Estimated by a model fitted to DFT

ZrC (100) (Fm-3m) with a Mn2Au (001) (I4/mmm) overlayer; ML-estimated r2SCAN+rVV10; W_sep: 3.6 J/m^2
CoAl2O4 (110) (Fd-3m) with a MgAu (110) (Pm-3m) overlayer; ML-estimated r2SCAN+rVV10 (remark: this method failed a lab check: work of separation); W_sep: 1.5 J/m^2
P63/mcm Nb5N6(0001) on R-3m Bi3Se4(0001); ML-estimated r2SCAN+rVV10; W_sep: 1.8 J/m^2
Ta (110)/B-terminated MoB2 (0001) (rhombohedral MoB2 structure) stack; ML-estimated r2SCAN+rVV10 (remark: this method has passed no lab check, and failed one on pairs that react); W_sep: 6.1 J/m^2
Sc2Si2O7 (110) (C2/m) with a BaZnOS (010) (Cmcm) overlayer; ML-estimated r2SCAN+rVV10; W_sep: 0.6 J/m^2
ScS (100) (Fm-3m) with a Ti (10-10) (P63/mmc) overlayer; ML-estimated r2SCAN+rVV10; W_sep: 2.2 J/m^2
Bi2Te3 (0001) (R-3m) with a SrTiO3 (110) (Pm-3m) overlayer; ML-estimated r2SCAN+rVV10; W_sep: 0.3 J/m^2
GeO2 (100) (P42/mnm) with an YSi2 (103) (I41/amd) overlayer; ML-estimated r2SCAN+rVV10 (remark: this method failed a lab check: work of separation); W_sep: 0.9 J/m^2